Neural-network predictions for materials that may not exist (not first-principles results):

* Au2PtSb6 (P-31m), (0001) surface: an ML model of the study of adsorption in HSE06 (starting from r2SCAN's structures) ΔE_F* (HSE06) 0.08 eV
* KTaO3/AgNbO3 on NdScO3(001): an ML model of a dielectric-dependent hybrid + SOC (remark: this method failed a lab check) conduction band offset ΔEc (positive if lower in KTaO3) -0.64 eV
* C8Fe10In3Sc (Amm2): ML-r2SCAN meta-GGA estimated band gap 0.00 eV
* Ca2Mg3 (P4/mmm), (211) surface: ML-r2SCAN meta-GGA surface energy 0.69 J/m²
* BeMgTe2 (Pmn21), Be-on-Mg antisite, Δμ at the growth limit of lowest defect ΔHf: ML-r2SCAN+rVV10 with HSE06 band edges (remark: further charges may be stable) ΔHf (EF = E_VBM + Eg/2) 0.02 eV
* BeSb2Sr2 (Pnma), temperature: 300 K: ML-r2SCAN+rVV10 lattice thermal conductivity κ_pure of isotopically pure material 2.22 W/m-K
* Sn2SiO4 (P-1): ML-r2SCAN+rVV10 bulk elastic modulus 35.2 GPa
* ZrP7 (P4/mmm), (312) surface: ML-r2SCAN meta-GGA vacuum work function 4.85 eV